Compound, Functional, Remark, ΔE_form [eV atom⁻¹]
melt-quenched amorphous La2O3-Nb2O5 (molar ratio 72:28), ML-r²SCAN+rVV10, a learned potential made the glass, -3.52
amorphous La61Sc23Hf16 oxide, ML-r²SCAN+rVV10, a learned potential made the glass, -3.75
melt-quenched amorphous HfO2-In2O3-Lu2O3 (molar ratio 52.9:26.5:20.6), ML-r²SCAN+rVV10, a learned potential made the glass, -3.05
melt-quenched amorphous MgO-La2O3 (molar ratio 98:2), ML-r²SCAN+rVV10, a learned potential made the glass, -2.85
melt-quenched amorphous Al0.36Si0.33La0.31O1.25N0.27, ML-r²SCAN+rVV10, a learned potential made the glass, -2.97
melt-quenched amorphous La0.36Hf0.35Zr0.29O1.15N0.45, ML-r²SCAN+rVV10, a learned potential made the glass, -3.13
melt-quenched amorphous Hf0.7Si0.3O1.45N0.36, ML-r²SCAN+rVV10, a learned potential made the glass, -3.05
amorphous Ge33Sb33Se34, ML-r²SCAN+rVV10, a learned potential made the glass, -0.03
melt-quenched amorphous Te35Ge31As22Sb12, ML-r²SCAN+rVV10, a learned potential made the glass, 0.08
melt-quenched amorphous Hf0.67La0.33O0.9N0.62, ML-r²SCAN+rVV10, a learned potential made the glass, -2.88
melt-quenched amorphous TiO2-ZnO-Ga2O3 (molar ratio 45.5:40.9:13.6), ML-r²SCAN+rVV10, a learned potential made the glass, -2.49
amorphous Ge50Cu50 oxide, ML-r²SCAN+rVV10, a learned potential made the glass, -1.54
amorphous Te80Sr15Nb5 oxide, ML-r²SCAN+rVV10, a learned potential made the glass, -1.47
glassy Al29.4Hf8.5Mg3.6Si3.1O25N30.5, ML-r²SCAN+rVV10, a learned potential made the glass, -2.19
amorphous La52Hf28Ti20 oxide, ML-r²SCAN+rVV10, a learned potential made the glass, -3.71
a-Co57B18Zr15Fe10, ML-r2SCAN, a learned potential made the glass, -0.10
melt-quenched amorphous HfO2-ZrO2-Nb2O5 (molar ratio 72.7:20.3:7), ML-r²SCAN+rVV10, a learned potential made the glass, -3.59
melt-quenched amorphous B73Zr17Y7Pd3, ML-r2SCAN, a learned potential made the glass, -0.42
amorphous Sb75Si3Te15S7, ML-r²SCAN+rVV10, a learned potential made the glass, 0.07
amorphous Ga24Si29Se19Te28, ML-r²SCAN+rVV10, a learned potential made the glass, -0.18
melt-quenched amorphous ZnO-Ga2O3-SnO2 (molar ratio 87.1:7.5:5.4), ML-r²SCAN+rVV10, a learned potential made the glass, -1.63
melt-quenched amorphous Se51Si42Sb7, ML-r²SCAN+rVV10, a learned potential made the glass, -0.23
melt-quenched amorphous In2O3-SiO2-SnO2 (molar ratio 57.5:22:20.5), ML-r²SCAN+rVV10, a learned potential made the glass, -1.96
a-Co82B10Sc8, ML-r2SCAN, a learned potential made the glass, 0.02
a-Hf59P25Ti16, ML-r2SCAN, a learned potential made the glass, -0.64
glassy Al30.2Sr7.1Si4.6O51.1N7, ML-r²SCAN+rVV10, a learned potential made the glass, -2.97
melt-quenched amorphous Se71S23Ge6, ML-r²SCAN+rVV10, a learned potential made the glass, 0.05
melt-quenched amorphous Y2O3-HfO2 (molar ratio 73.9:26.1), ML-r²SCAN+rVV10, a learned potential made the glass, -3.77
melt-quenched amorphous B0.62H0.38 (density 2.146 g/cm³), ML-r²SCAN+rVV10, a learned potential made the glass, 0.15
amorphous Si95Co5 oxynitride with 5% N, ML-r²SCAN+rVV10, a learned potential made the glass, -2.82
melt-quenched amorphous SnO2-Al2O3-Ga2O3 (molar ratio 87:8.5:4.5), ML-r²SCAN+rVV10, a learned potential made the glass, -1.94
melt-quenched amorphous B0.54Si0.46O0.69N0.69, ML-r²SCAN+rVV10, a learned potential made the glass, -1.77